Learned estimates of DFT results for real and hypothetical materials

According to ML-DFT-PBEsol, Ti3Cr4C7 (R-3m) has a bulk modulus of 314 GPa.